Estimated by a model fitted to DFT

rhombohedral LaAlO3, complex of B substituting for Al and Mo at a La site
functional: ML-HSE06
association energy for B_Al(0) + Mo_La(-1) → B_Al–Mo_La(-1): 0.26 eV

HfSiO4 (space group I41/amd), Ag_int carrying total charge +2, zircon-type
functional: ML-predicted r2SCAN
migration energy: 0.28 eV

cubic diamond (C), substitutional Mg on the C sublattice beside F replacing a C atom
functional: estimated HSE06
remark: shallow levels aren't counted
(-2/-3) level measured from the valence band maximum: 5.02 eV

GaSb (space group F-43m), interstitial B diffusion, zinc-blende, charge +3
functional: estimated r2SCAN
long-range migration barrier: 0.85 eV

wurtzite BeO, B_Be substitution paired with a N interstitial
functional: ML-predicted HSE06
binding energy (positive if they attract) (between neutral defects): 6.29 eV

sapphire (Al2O3), W occupying one Al site and Mn at an interstitial site on neighbouring sites
functional: surrogate HSE06
remark: shallow levels aren't counted
E(+1/0) − E_VBM: 5.22 eV

monoclinic ZrO2 (space group P21/c), Hf on Zr's site next to interstitial Li
functional: ML-estimated HSE06
binding energy when E_F lies at the conduction band's bottom: 0.07 eV

2H-WS2 (space group P63/mmc), Be_W substitutional defect in the first coordination shell of O at a site normally held by S
functional: ML-HSE06
binding energy for E_F pinned at the valence band's top: 0.38 eV

zinc-blende ZnS (space group F-43m), single Si atom replacing S and the Al-on-Zn substitution on neighbouring sites
functional: estimated HSE06
equilibrium binding energy at mid-gap: 1.03 eV

orthorhombic Si2N2O, Be on Si's site next to F on N's site
functional: ML-estimated HSE06
pair binding energy at total charge 0: 4.3 eV

3C-SiC, complex of Cl substituting for C and a K atom at an interstitial site
functional: ML-estimated HSE06
remark: shallow levels aren't counted
depth of the +4/+3 level below the CBM: 1.45 eV

SiGe, ordered as zinc blende (the real alloy is random), Mg_Ge-V_Ge pair
functional: ML-estimated HSE06
remark: shallow levels aren't counted
position of the 0/-2 level above the VBM: 0.53 eV